| Compound | Space group | Theory | Result |
|---|---|---|---|
| NiAl(110)–LaPO4(010) interface | - | ML-r2SCAN+rVV10 | interface distance d_int 2.05 Å |
| AlTlGaPSe6 | R3, #146 | ML-r2SCAN+rVV10 and r2SCAN | polaron mass for electrons 0.61 mₑ |